Q: What does ML-r2SCAN+rVV10 with HSE06 band edges give for ScSe (100) [Fm3̄m] deposited on ZnAs₂ (100) [P2₁/c] (remark: this method failed a lab check)?
A: The Φ_Bn is 0.37 eV.

Task: estimate the ML-r2SCAN+rVV10 with HSE06 band edges result for Fm-3m TiC(100) on P63/mmc MnTe(0001) (remark: this method failed a lab check).
Answer: Φ_Bn 0.45 eV

Q: What does ML-r2SCAN+rVV10 with HSE06 band edges give for Cmcm LaRh(010) on Cmcm AgCuS(110) (remark: this method failed a lab check)?
A: The Φ_Bn is 0.32 eV.

Q: What does ML-r2SCAN+rVV10 with HSE06 band edges give for Ir (100) [Fm3̄m] deposited on P (010) [Cmce] (remark: this method failed a lab check)?
A: The Φ_Bn is 0.23 eV.

Task: estimate the ML-r2SCAN+rVV10 with HSE06 band edges result for Mo₂GaC (101̄0) [P6₃/mmc] deposited on BN (110) [F4̄3m] (remark: this method failed a lab check).
Answer: Φ_Bn 2.48 eV

Task: estimate the ML-r2SCAN+rVV10 with HSE06 band edges result for C (0001) [P6₃/mmc] deposited on LaAlO₃ (0001) [R3̄c], fit 2 (remark: this method failed a lab check).
Answer: Φ_Bn 2.42 eV

Task: estimate the ML-r2SCAN+rVV10 with HSE06 band edges result for Au (100) [Fm3̄m] deposited on ThSiO₄ (110) [I4₁/amd], fit 3 (remark: this method failed a lab check).
Answer: Φ_Bn 2.98 eV

Task: estimate the ML-r2SCAN+rVV10 with HSE06 band edges result for Pm-3n Nb3Te(100) on P42/mnm MgF2(100) (remark: this method failed a lab check).
Answer: Φ_Bn 2.03 eV

Task: estimate the ML-r2SCAN+rVV10 with HSE06 band edges result for Co₂MnSi (110) [Fm3̄m] deposited on SnO₂ (110) [P4₂/mnm], fit 3 (remark: this method failed a lab check).
Answer: Φ_Bn -0.23 eV

Q: What does ML-r2SCAN+rVV10 with HSE06 band edges give for Ti₂AlC (0001) [P6₃/mmc] deposited on CdO (100) [Fm3̄m] (remark: this method failed a lab check)?
A: The Φ_Bn is -1.05 eV.

Q: What does ML-r2SCAN+rVV10 with HSE06 band edges give for I4/mcm Ta5Si3(211) on I-4 Cu2ZnSnS4(100) (remark: this method failed a lab check)?
A: The Φ_Bn is 0.47 eV.

Q: What does ML-r2SCAN+rVV10 with HSE06 band edges give for MoB₂ (101̄1) [R3̄m] deposited on SrTiO₃ (100) [Pm3̄m] (remark: this method failed a lab check)?
A: The Φ_Bn is 0.37 eV.

Q: What does ML-r2SCAN+rVV10 with HSE06 band edges give for BaPd (010) [Cmcm] deposited on Na₂Se (111) [Fm3̄m], fit 2 (remark: this method failed a lab check)?
A: The Φ_Bn is 0.06 eV.

Task: estimate the ML-r2SCAN+rVV10 with HSE06 band edges result for TiAl₃ (001) [I4/mmm] deposited on KNdTe₂ (101̄1) [R3̄m] (remark: this method failed a lab check; 4f levels left out).
Answer: Φ_Bn 0.41 eV

Q: What does ML-r2SCAN+rVV10 with HSE06 band edges give for Ac (111) [Fm3̄m] deposited on MoO₃ (100) [Pnma] (remark: this method failed a lab check)?
A: The Φ_Bn is 0.18 eV.

Q: What does ML-r2SCAN+rVV10 with HSE06 band edges give for IrGe₄ (101̄0) [P3₁21] deposited on GaAs (100) [F4̄3m] (remark: this method failed a lab check)?
A: The Φ_Bn is 0.85 eV.

Q: What does ML-r2SCAN+rVV10 with HSE06 band edges give for Cr (111) [Im3̄m] deposited on HfZrO₄ (001) [P2₁] [ferroelectric hafnia (100)], fit 2 (remark: this method failed a lab check)?
A: The Φ_Bn is 1.40 eV.

Q: What does ML-r2SCAN+rVV10 with HSE06 band edges give for P63/mmc Ti(10-10) on Pbcm CaNb2O4(010) (remark: this method failed a lab check)?
A: The Φ_Bn is 1.91 eV.

Task: estimate the ML-r2SCAN+rVV10 with HSE06 band edges result for PtIn₂ (110) [Fm3̄m] deposited on Bi₂GeO₅ (100) [Cmc2₁] (remark: this method failed a lab check).
Answer: Φ_Bn 0.59 eV

Task: estimate the ML-r2SCAN+rVV10 with HSE06 band edges result for NiSi₂ (110) [Fm3̄m] deposited on CeO₂ (111) [Fm3̄m] (remark: this method failed a lab check).
Answer: Φ_Bn 0.71 eV

Q: What does ML-r2SCAN+rVV10 with HSE06 band edges give for Fm-3m LuS(100) on P213 FeSi(100) (remark: this method failed a lab check)?
A: The Φ_Bn is 0.82 eV.

Task: estimate the ML-r2SCAN+rVV10 with HSE06 band edges result for MoB (001) [I4₁/amd] deposited on LaYO₃ (110) [Pnma] (remark: this method failed a lab check).
Answer: Φ_Bn 3.20 eV

Task: estimate the ML-r2SCAN+rVV10 with HSE06 band edges result for I4/mmm Y2BiO2(001) on Fm-3m PbTe(100) (remark: this method failed a lab check).
Answer: Φ_Bn -0.32 eV

Task: estimate the ML-r2SCAN+rVV10 with HSE06 band edges result for YRh₂ (111) [Fd3̄m] deposited on Ba₂ZnO₃ (001) [C2/c] (remark: this method failed a lab check).
Answer: Φ_Bn 0.87 eV

Q: What does ML-r2SCAN+rVV10 with HSE06 band edges give for CuAu (001) [P4/mmm] deposited on RbSmO₂ (0001) [R3̄m] (remark: this method failed a lab check; 4f levels left out)?
A: The Φ_Bn is 4.23 eV.

Task: estimate the ML-r2SCAN+rVV10 with HSE06 band edges result for I41/amd Sn(110) on Cc Cu2SiSe3(010) (remark: this method failed a lab check).
Answer: Φ_Bn 0.78 eV

Q: What does ML-r2SCAN+rVV10 with HSE06 band edges give for Ca (100) [Fm3̄m] deposited on BeS (110) [F4̄3m] (remark: this method failed a lab check)?
A: The Φ_Bn is 0.87 eV.

Task: estimate the ML-r2SCAN+rVV10 with HSE06 band edges result for LaRh (010) [Cmcm] deposited on Mg₂Si (111) [Fm3̄m] (remark: this method failed a lab check).
Answer: Φ_Bn -0.01 eV

Task: estimate the ML-r2SCAN+rVV10 with HSE06 band edges result for Mo (110) [Im3̄m] deposited on Bi₂TeO₅ (100) [Aem2] (remark: this method failed a lab check).
Answer: Φ_Bn 1.15 eV

Q: What does ML-r2SCAN+rVV10 with HSE06 band edges give for Co₂B (110) [I4/mcm] deposited on CdCl₂ (0001) [R3̄m] (remark: this method failed a lab check)?
A: The Φ_Bn is 0.31 eV.

Q: What does ML-r2SCAN+rVV10 with HSE06 band edges give for Cu (111) [Fm3̄m] deposited on BaCl₂ (111) [Fm3̄m] (remark: this method failed a lab check)?
A: The Φ_Bn is 2.59 eV.

Task: estimate the ML-r2SCAN+rVV10 with HSE06 band edges result for P63/mmc Zr(0001) on P-3m1 MgCl2(0001) (remark: this method failed a lab check).
Answer: Φ_Bn 1.35 eV